Estimates for ideal, clean interfaces

surrogate r2SCAN+rVV10 gives a K (110)/GaPO4 (01−12) stack (remark: this method failed a lab check: a work of adhesion's change between two substrates) a work of separation of 1.6 J/m².
surrogate r2SCAN+rVV10 gives a film of YbHg (110) [Pm-3m] on ZrTe2 (0001) [P-3m1] a work of separation of 1.2 J/m².
surrogate r2SCAN+rVV10 predicts that an Al3Sc (111)/RuO2 (101) stack (remark: this method has passed no lab check, and failed one on pairs that react) has a work of separation of 4.2 J/m².
surrogate r2SCAN+rVV10 gives Pm-3m HfIr3(111) on P-3m1 SiTe2(0001) a work of separation of 2.4 J/m².
surrogate r2SCAN+rVV10 gives a film of Zn (0001) [P63/mmc] on SrAgP (0001) [P63/mmc] (remark: this method failed a lab check: work of separation) a work of separation of 1.1 J/m².
surrogate r2SCAN+rVV10 gives a film of Hf3Si2 (100) [P4/mbm] on Ga2AsP (100) [P-4m2] [zincblende (110)] (remark: this method failed a lab check: work of separation) a work of separation of 2.4 J/m².
surrogate r2SCAN+rVV10 gives Im-3m Fe(111) on P-62m CaAgAs(0001) (remark: this method failed a lab check: work of separation) a work of separation of 1.5 J/m².
surrogate r2SCAN+rVV10 gives a film of Fe3O4 (100) [Fd-3m] on LaCuOS (102) [P4/nmm] (remark: this method failed a lab check: work of separation) a work of separation of 1.3 J/m².